Calculated results with some random noise added

formula & system & method & result \\
\hline
diamond & nearest-neighbour pair of Be occupying one C site and Sn at a site normally held by C & approximate HSE06 & CBM-referenced depth of ε(+1/0) 4.51 eV \\
rock-salt MgO & nearest-neighbour configuration of the N_O substitutional defect and the Ga-on-Mg substitution & approximate HSE06 & depth of the +1/0 level below the CBM 4.75 eV \\